Machine-learning estimates, not calculations

[ML-HSE06] diamond-cubic Ge, Bi_Ge-Cl_i pair: binding energy (positive if they attract) (Bi_Ge(+1) + Cl_i(0) → Bi_Ge–Cl_i(+1)) = 0.06 eV